Surrogate-model predictions

ML-predicted r2SCAN+rVV10 predicts that a film of Re(0001) on IrO2(101) (remark: this method has passed no lab check, and failed one on pairs that react) has an interface separation energy of 3.98 J m-2.

ML-predicted r2SCAN+rVV10 gives B2 SmRh(110) on a hexagonal Pt2Ge(10-11) substrate a work of separation per unit area of 3.13 J m-2.

ML-predicted r2SCAN+rVV10 predicts that monoclinic NbSb2(20-1) on a monoclinic Ga4GeO8(001) substrate (remark: this method failed a lab check: work of separation) has a work of separation per unit area of 1.11 J m-2.

ML-predicted r2SCAN+rVV10 predicts that a film of Co(0001) on Nb2C(0001) (remark: this method has passed no lab check, and failed one on pairs that react) has an interface separation energy of 5.18 J m-2.

ML-predicted r2SCAN+rVV10 gives a film of Ce(001) on MoO2(−101) (remark: this method has passed no lab check, and failed one on pairs that react) an interface separation energy of 3.57 J m-2.

ML-predicted r2SCAN+rVV10 gives Pm-3m LiTl(111) on Pm-3m YB6(111) a work of separation per unit area of 1.12 J m-2.

ML-predicted r2SCAN+rVV10 gives cubic LaPd3(100) on an A15 W(110) substrate a work of separation per unit area of 4.36 J m-2.

ML-predicted r2SCAN+rVV10 gives Im-3m Cs(110) on Fd-3m LaNi2(100) a work of separation per unit area of 0.66 J m-2.